# Values estimated by a neural network (not first-principles results)

| Formula | Space group | Theory | Spectral width of the hyperbolic regime [eV] |
|---|---|---|---|
| Au2 C3 Cr8 Hf22 N26 | Cmme, #67 | ML-r²SCAN | 0.033 |
| Ba5 Co4 Sr9 Zn1 | P6$_3$mc, #186 | ML-r²SCAN | 0.000 |
| ScMg8Ni4 | I4/mmm | ML-r²SCAN | 0.000 |
| Bi1 Ge4 Rh7 | Pnma, #62 | ML-r²SCAN | 0.000 |
| Sb3Ni5 | Cmmm | ML-r²SCAN | 0.000 |
| Ba2Nb2Cu15Si2Au | C2 | ML-r²SCAN | 0.000 |
| Au1 Mg1 Pd8 Ru3 Ti4 | R-3m, #166 | ML-r²SCAN | 0.000 |
| Sr1 W1 Y1 | Pnma, #62 | ML-r²SCAN | 0.000 |